# Learned estimates of DFT results (not first-principles results)

KH3BiO3F [#14]
functional: ML-HSE06
predicted band gap: 4.4 eV